We used a machine-learned model to estimate what the named method would give for every value below; these are not calculations or measurements. Some random noise has been added.

The short answer is that the surrogate HSE06 pair binding energy (energy of the isolated neutral defects minus that of the neutral pair) for Pt at an interstitial site and an extra Au atom between lattice sites in adjacent positions in the CdTe (F-43m) lattice is 0.95 eV.
Question: For Ge substituting for Zn adjacent to one Au atom in place of a host Zn atom in zinc-blende ZnS, what is the pairing energy (isolated neutral defects minus neutral pair, positive if bound) in surrogate HSE06? Answer: 3.33 eV.
The relaxed adhesion energy (work per area to split the interface, minimized over which surface keeps the impurity) that surrogate r2SCAN+rVV10 assigns to zinc blende-type SiC(110) covered first with Ti at 7.5 atoms per nm² and then with TiN(001) (remark: this method failed its lab check) is 3.1 J/m².
According to surrogate r2SCAN, the interface segregation energy (referenced to the dopant inside the semiconductor, negative if the best interface site attracts it) for an interstitial Hf atom at an interface site in the ErAu/SiGe(110) stack (remark: an idealized interface) equals -2.8 eV.
Applied to the nearest-neighbour configuration of one Ta atom in place of a host Si atom and Mn substituting for Ge in SiGe, ordered as zinc blende (the real alloy is random), surrogate HSE06 gives the neutral-pair binding energy (positive when the pair is more stable than its separate neutral parts) as 3.1 eV.
Using surrogate HSE06, we find that the pairing energy (isolated neutral defects minus neutral pair, positive if bound) for a pair of adjacent defects in SiGe, ordered as zinc blende (the real alloy is random) comprising Ba at a site normally held by Ge and one As atom in place of a host Ge atom is 1.2 eV.
The stepwise interstitial binding energy that surrogate HSE06 assigns to Nb at an interstitial site bound to the vacancy-dopant cluster P3V in germanium (remark: all defects neutral) is 3.4 eV.
Method: surrogate HSE06; property: pair dissociation energy (energy needed to split the neutral pair into isolated neutral defects); structure: the nearest-neighbour configuration of In substituting for Al and an interstitial vanadium atom in α-Al2O3; value: 0.7 eV.
Surrogate r2SCAN bulk-to-interface segregation energy for one Sn atom in place of a host Ge atom in the interfacial region of W/Ge(110) (remark: an idealized interface): -0.3 eV.
For the Zr_i defect at the interface between Pd2Si (Fe2P type) and SiGe(110) (remark: an idealized interface), we find the surrogate r2SCAN dopant segregation energy (positive if the dopant prefers the semiconductor interior to every interface site) to be -2.61 eV.
The surrogate r2SCAN value of the best-site segregation energy for the Sc interstitial at the junction of TaMoN and Si(001) (remark: an idealized interface) is -2.54 eV.
